ML-r2SCAN with HSE06's shift predicts that glassy SiO2-Y2O3-TiO2 (33.7 mol% TiO2 and 20.5 mol% Y2O3, balance SiO2) (remark: a learned potential made the glass; this method failed a lab check) has an index of refraction at 633 nm of 1.898.
ML-r2SCAN with HSE06 band edges gives the Hf2Au/SiGe(110) interface (remark: this method failed a lab check) a hole barrier height of 0.48 eV.
ML-r2SCAN+rVV10 predicts that Bi2Ho3Sb (space group P3m1, No. 156) has a Fermi velocity vF (rms) of 6.51 ×10⁵ m/s.
ML-r2SCAN+rVV10 shifted to the HSE06 gap predicts that CaH2Li2 (space group C2/m) has a linear absorption coefficient (direct transitions, 589 nm) of 0.3 per μm.
an ML model of an independent-particle absorption spectrum (r2SCAN, shifted to HSE06's gap) predicts that BeGeSb2 (space group I-42d, No. 122) has a refractive-index anisotropy at 589 nm of 0.229.
ML-r²SCAN gives Ta2V3Si5 (space group Ibam) an interband imaginary permittivity ε″ at 5 eV of 13.9.
ML-r2SCAN+SOC predicts that CdZnGa4S8 (space group P-4) has a conduction-band spin splitting of 0.0 meV.
ML-r²SCAN predicts that CdNiTa4 (space group P4/mcc, No. 124) has a N(EF) of 0.80 per eV per atom.
ML-r²SCAN gives terbium oxytelluride (Tb2O2Te) (space group P-3m1, No. 164) a h⁺ polaron eff. mass of 0.94 m_e.
ML-r2SCAN+U predicts that CuSe3O8 (space group C2/m, No. 12) has a F_vib including zero-point energy at 100 K of 66.1 meV/atom.
ML-r2SCAN shifted to the HSE06 gap gives Zr3Mo2O12 (space group Pbcn) a direct optical absorption onset E_onset at 1 μm⁻¹ of 4.99 eV.
ML-r2SCAN+rVV10 predicts that the TiAl-terminated Ti3AlN(111) (antiperovskite structure)–Nb(110) interface (remark: this method failed a lab check) has an effective work of adhesion min(W_sep, 2γ_metal) of 4.63 J/m2.